Estimated by a model fitted to DFT

Within ML-estimated HSE, a hafnium divacancy (Vac(Hf)–Vac(Hf)) in o-HfO2 (Pca21, No. 29) is found to have a binding energy of the complex for Fermi level at the host's own trapped hole's level (energy cost of separating the pair) of 1.51 eV.